| compound | symmetry | system | functional | remark | result |
|---|---|---|---|---|---|
| Pnma BaCl2(001) on Pnma YF3(010) | - | - | ML-r²SCAN+rVV10 with HSE06 band edges | - | valence band step from YF3 to BaCl2 3.17 eV |
| Ca2Ag3Ga5 | Ibam | - | ML-r²SCAN | - | elastic shear modulus 23.4 GPa |
| Sr4CoO6 | R-3c | - | ML-r²SCAN | - | ε∞ (r2SCAN) 5.08 |
| LiVGe2O6 | C2/c | Li interstitial migration, ion charge: 1, path: the easiest | ML-HSE06 on a learned potential's paths | - | diffusion energy barrier 0.51 eV |
| non-crystalline aluminum zirconium oxynitride (Zr/(Al+Zr) = 0.15, N/(N+O) = 0.5) | - | - | ML-r²SCAN | a learned potential made the glass | static dielectric constant ε0 12.1 |
| P63/mmc Hf(0001) on Fm-3m Cu(100), fit 2 | - | - | ML-r²SCAN+rVV10 | this method failed a lab check | work of separation 3.95 J/m2 |
| Mn3Al8Cr3Sn3Ru3W3 | F-43m | - | ML-r²SCAN | - | heat of formation -0.19 eV atom⁻¹ |
| RaMgF4 | Cmcm | - | ML-r²SCAN+rVV10 | - | effective mass of electrons 0.47 m_0 |
| HoNiB4 | I4/mmm | neutral Ho monovacancy, μ_Ho at the Ho-rich limit | ML-r²SCAN | - | energy of formation 5.22 eV |
| amorphous Si85Mo15 oxynitride with 62% N | - | - | ML-r²SCAN | a learned potential made the glass | static dielectric constant ε0 8.8 |
| Sr4CoAl | C2/c | - | ML-r²SCAN | - | bulk elastic modulus 19.6 GPa |
| NaAuS2 | P2_1/c | - | ML-r²SCAN | - | elastic shear modulus 14.9 GPa |